Machine-learning estimates for possibly hypothetical materials (not simulated directly):

Calculations on Sr5Zn4Ga2Ni5Pd2 (space group Cmcm) with ML-r²SCAN yield an E_form of -0.4 eV per atom. With ML-r2SCAN+rVV10, we obtain for amorphous Si20.2Te11.1Al2.4O66.3 (remark: a learned potential made the glass) a formation energy per atom of -2.3 eV per atom. With ML-GGA-PBEsol, we obtain for Sr3Ga2O6 (space group I4/mmm) a shear modulus of 60 GPa. With ML-r2SCAN+rVV10, we obtain for Ag18Bi5HfSe18 (space group P1) an estimated bandgap of 0.0 eV. With ML-r2SCAN+rVV10, we obtain for a neutral selenium-site vacancy in TlDySe2 (space group R-3m) (Se-rich) a formation energy E_f of 4.4 eV. With ML-r2SCAN+rVV10, we obtain for monoclinic ZnWO4(010) covered by orthorhombic Cu3Sn(001) (remark: this method failed a lab check) an interface separation energy of 0.5 J m-2. Calculations on AgW7S16 (space group Cm) with ML-r2SCAN+rVV10 yield a shear modulus of 28 GPa. Calculations on a single Mo ↔ Ta site swap in Ta3Mo2 (space group R-3m) (charge: 0) with ML-r²SCAN yield an E_f (close antisite pair) of 0.1 eV.